Ba2ZrSbSe5 [Cmc21] by ML-HSE06 hybrid DFT → estimated band gap 0.00 eV
TiTe₂–arsenene monolayer interface by ML-r2SCAN+rVV10 → unrelaxed work of separation 0.25 J/m²
Cd on Ga2AsSb(001) by ML-r2SCAN meta-GGA → interface energy 0.47 J/m²
Na₃ScSe₆Y₂ [C2/c, no. 15] by ML-r2SCAN+rVV10 → mean electron mass 0.64 electron masses
Sc₂Hf₂O₇/InGaAs₂ insulator-semiconductor interface by ML-r2SCAN with hybrid band edges (remark: a learned potential made the glass; this method failed a lab check) → electron barrier 2.86 eV
ClFFe [Pmmn, no. 59], temperature: 300 K by ML-r2SCAN+U+rVV10 → isotopically pure lattice thermal conductivity 5.5 W/(m K)
CuTi on a HfSiO₄ substrate, interfacial oxygen 7 nm⁻² by ML-r2SCAN meta-GGA (remark: a learned potential made the glass; this method failed a lab check) → effective work function 4.27 eV
Ba2I [P-3m1] by ML-HSE06 hybrid DFT → estimated band gap 0.00 eV
C₁₁H₈BrPO₃ [P-1, no. 2] by ML-r2SCAN+rVV10 → mean electron mass 6.8 electron masses
Sr12Si2GeP12 [R3m] by ML-r2SCAN+rVV10 → mean lattice thermal conductivity with one isotope of each element at 300 K by the Boltzmann equation in r2SCAN 2.20 W/(m K)
AlPSZn [Pmn2₁, no. 31], Zn-site Li by an ML model of the study of a defect (r2SCAN, against HSE06's band edges, with one trapped carrier's self-interaction removed) (remark: further charges may be stable) → defect's formation energy in mid-gap, under the growth that favours it 0.33 eV
Cd8Te7Se [F-43m], Cd migration by the vacancy mechanism, charge: 2, path: the easiest by ML-r2SCAN+rVV10 on a learned potential's paths → migration barrier 0.92 eV